Estimates, from a fitted model

For each compound: ML-estimated transverse sound velocity [km/s]; ML-estimated atomic volume [Å³]; ML-estimated thermal conductivity λ [W/(cm K)]
ZrFeSn, 2.80 18.23 0.055
Ti$_2$AlC$_{0.4}$N$_{0.6}$, 5.4 13.28 0.294
ordered Rb$_{0.5}$Li$_{0.5}$Cl, 1.99 26.7 0.0131
PrTm$_3$O$_{0.12}$S$_{5.88}$, 2.52 22.6 0.0139
AuRhBi (F$\bar{4}$3m), 1.50 19.14 0.133
MgCaBaP$_2$, 3.13 26.5 0.0180
VPS$_5$, 2.18 22.8 0.0254
RbBiSeS, 1.87 30.2 0.0066
OsPr$_2$LiO$_6$, 2.71 12.23 0.0233
LuNi$_{0.97}$Ru$_{0.03}$Sb, 2.56 20.0 0.0377
Cu2.96Ag0.04SbSe4, 1.99 22.7 0.0250
PbCdS$_2$ (P3m1), 1.68 24.9 0.0119
Ni$_4$Sb$_{7.82}$Sn$_{4.18}$, 2.32 22.7 0.247
Mg1.98Zn0.02Si0.44Sn0.55Bi0.01, 3.52 23.8 0.0348
Fe$_3$HCl$_{10}$, 1.80 23.1 0.0160
Cr$_2$Pd$_{0.2}$Co$_{0.8}$C, 3.66 10.21 0.056
Zn$_2$SiH$_2$S$_5$, 2.64 18.95 0.0217
AlKSi, 3.37 25.9 0.065
Al3CuP2O2, 3.84 14.08 0.0449
AlLa$_3$Li, 1.90 31.0 0.053
Ba$_{0.92}$Ni$_4$Sb$_{4.84}$Sn$_{7.16}$, 2.38 22.9 0.169
YbEuAs2, 2.03 25.0 0.0281
BeS6V2, 2.61 18.89 0.051
Mg$_2$Si$_{0.79}$Sn$_{0.2}$P$_{0.0097}$As$_{0.0003}$, 4.33 22.1 0.0399
ordered Mg$_{0.5}$Zn$_{0.5}$SnAs$_2$, 2.36 26.1 0.0376
La$_{0.95}$Nd$_{0.05}$NbO$_4$, 2.68 13.87 0.0256
F$_2$, 1.38 15.15 0.0233
Ba0.08Na0.92, 1.49 42.0 0.443
RbTe$_{0.8}$Se$_{0.2}$, 1.49 41.5 0.0060
Ta$_3$Ge, 2.36 17.09 0.116
GaRb$_6$As$_3$, 1.45 36.9 0.0066